A fitted model's guesses:

We ran ML-RPBE on the (114) surface of Mn5Sn2In (space group I4/mmm) and found that its RPBE ΔE_ads(*N) is -0.76 eV. When amorphous 47.6SiO₂·46.6MgO·5.8Ta₂O₅ is calculated with an ML model of a learned potential, the mass per unit volume is 3.37 g cm⁻³.